Throughout this document, values are a machine-learned model's estimates of what the named functional would produce, not calculations or measurements. Some random noise has been added.

The ML-estimated r2SCAN value of the best-site segregation energy for the Ga_Si substitutional defect at the buried interface of a-Sc0.9Hf0.1O1.55-covered Si (100) (remark: an idealized interface; a learned potential made the glass) is 0.0 eV.
Next is O on Si's site next to interstitial Pt in zinc-blende SiGe (F-43m, an ordered alloy), where ML-estimated HSE06 puts the binding energy of the complex (neutral pair from neutral constituents, positive if bound) at about 1.8 eV.
The ML-estimated r2SCAN functional places the best-site segregation energy (interface minus semiconductor interior) for S substituting for Si at the plane of contact between Hf5Ge3 and Si (100) (remark: an idealized interface) at -2.87 eV.
Q: What is the ML-estimated HSE06 binding energy (positive if they attract) (between neutral defects) for the Li–Ni complex (Li_{Si}–Ni_{Ge}) in zinc-blende SiGe (compositionally ordered alloy)? A: about 0.9 eV.
The binding energy (> 0 is attractive) for neutral defects obtained with ML-estimated HSE06 for the Ca–As complex (CaSc–AsO) in C-type Sc2O3 is 1.3 eV.
In this work, the interstitial binding energy (relative to the existing neutral cluster and a distant neutral interstitial, positive if bound) for an interstitial Cr atom added to the B3V cluster in α-germanium at the ML-estimated HSE06 level is 3.83 eV.
Result for an interface between Er (hcp) and Si (100) containing the Pd interstitial (remark: an idealized interface), ML-estimated r2SCAN level, interfacial segregation energy (energy at the preferred interface site, taking the semiconductor interior as zero): about -3.1 eV.
In this work, the E$_{bind}$ (neutral pair from neutral constituents, isolated defects minus complex) for a silicon vacancy defect paired with chromium replacing germanium in zinc-blende Si$_{0.5}$Ge$_{0.5}$ (chemically ordered alloy) at the ML-estimated HSE06 level is 1.6 eV.
At the ML-estimated r2SCAN level, the segregation energy (dopant energy at the best interface site minus that inside the semiconductor) for As at a site normally held by Si at the interface between YGe (CrB type) and Si (111) (remark: an idealized interface) is about -1.23 eV.
In the ML-estimated r2SCAN description of an interface between NiGe and Ge (111) containing the Ni_i defect (remark: an idealized interface), the dopant segregation energy (best interface site relative to the semiconductor interior, negative if the interface is preferred) is about -1.5 eV.
Next is Ba (110)/Co2Si-type Ni2Si (210) with O at a coverage of 1.86 ML between film and substrate (remark: this method has passed no lab check, and failed one on pairs that react), where ML-estimated r2SCAN+rVV10 puts the relaxed film-substrate work of separation at 0.8 J m⁻².
Note on the (Na_{Ge}–S_{Ge}) defect complex in diamond-cubic germanium: pairing energy for neutral defects (positive = bound) with ML-estimated HSE06 is 3.39 eV.
Result for the Cr/Ge (100) interface with Zn occupying one Ge site (remark: an idealized interface), ML-estimated r2SCAN level, energy of segregation (dopant at the optimal interface site minus dopant in the semiconductor): -0.4 eV.
The predicted relaxed film-substrate work of separation for an overlayer of Pt (111) on rutile-type IrO2 (110) with a sheet density of 1.4e15 Al atoms per cm² at the buried interface (remark: this method has passed no lab check, and failed one on pairs that react), using ML-estimated r2SCAN+rVV10, is about 3.64 J m⁻².
The ML-estimated HSE06 value of the cumulative binding energy for a dopant-vacancy complex of composition P2In2V in diamond cubic silicon (remark: all defects neutral) is about 6.3 eV.
Applied to Cr at an interstitial site sitting between the a-Ta0.7La0.3O2.2 film and the Si (100) surface (remark: an idealized interface; a learned potential made the glass), ML-estimated r2SCAN gives the minimum segregation energy (interface minus semiconductor interior, at the most favourable site) as 0.4 eV.
The predicted complex binding energy for neutral pair from neutral constituents (energy cost of separating the pair) for the Ti(La)–V(La) complex in rhombohedral AlLaO₃, using ML-estimated HSE06, is 3.9 eV.
Q: What is the ML-estimated r2SCAN segregation energy (best interface site versus semiconductor bulk, negative values favour pile-up) for an interface between Ta3Sn (relaxed from COD 4123983) and Si (110) containing one vanadium atom in an interstitial position (remark: an idealized interface)? A: -2.45 eV.
